Estimates, from a fitted model

# ML-estimated volume per atom [Å^3]; ML-estimated formation enthalpy [eV/atom]; ML-estimated thermal expansion coefficient α [10⁻⁶ K⁻¹]; ML-estimated Young's modulus [GPa]; ML-estimated thermal conductivity [W/(cm K)]
Ca3Ga2P4 (calcium gallium phosphide) is 22.4 -1.0 12.3 90 0.0305
Li2SiH2OF5 is 10.25 -2.7 25.6 42 0.0159
Ca1.99YMg0.01MoO6 is 12.87 -3.1 10.5 170 0.0265
CsCrP2O7 is 14.13 -2.5 11.6 90 0.0277
MgAlMo4O7 (magnesium aluminum molybdenum oxide) is 11.00 -2.2 7.7 200 0.0498
Mg2AgAlTe4 (magnesium silver aluminum telluride) (space group I-42m) is 31.1 -0.73 5.9 40 0.0125
NaGaTe2O6 (space group Pnma) is 14.22 -1.6 16.5 70 0.0167
BSi4S4O2Cl2F4 is 21.0 -2.0 20.4 19 0.0160
Sm2Zn2O5 (samarium zinc oxide) is 13.15 -2.9 10.3 160 0.0312
Cs20Ti3Pb8O12 (cesium titanium lead oxide) is 33.1 -1.3 27.3 23 0.0055
Sr6Y6Se17 (strontium yttrium selenide) is 27.9 -2.1 12.5 62 0.0145
AgAsPtS2 is 18.92 -0.36 9.9 73 0.0148
KBi2P3CO9 is 15.65 -1.9 16.0 50 0.0155
AgH8SBr6O3 is 17.30 -0.68 31.9 13 0.0063
intermetallic EuNiSn is 22.4 -0.56 16.0 76 0.094
MnH7Pd3NO5Li (space group P-1) is 9.68 -0.9 15.4 65 0.0193